Crystal	Space group	System	Theory	Remark	Result
rock-salt TmN (100) deposited on trigonal MgBr2 (0001)	-	-	ML-r2SCAN+rVV10 with HSE06 band edges	4f levels left out	valence band step from the substrate to the film 4.44 eV
CaMg15Cd8Te8S16	P1	-	ML-HSEsol	-	estimated energy gap 2.80 eV
CoFS4·5H2O	P-1	-	ML-r2SCAN+U+rVV10	-	electron effective mass m* 11.3 m_e
SmAg4Cd	F-43m	-	ML-r²SCAN	-	incompressibility 91 GPa
CdGa2TeSe3	P1	-	ML-r2SCAN+rVV10	-	incompressibility 37.6 GPa
β-Al1.25In0.5Ga0.25O3/β-Al1.5In0.25Ga0.25O3 on β-Al0.75In0.25GaO3(010)	-	-	an ML model of a dielectric-dependent hybrid+SOC	this method failed a lab check	conduction band step from the first layer to the second layer 0.59 eV
ScNi/InP (110) interface	-	-	ML-r²SCAN	-	specific interfacial energy -1.11 J m⁻²
Ti	P6_3/mmc	dilute limit of Mg doping	ML-r²SCAN	-	ΔH_sol (elemental solute reference) 0.65 eV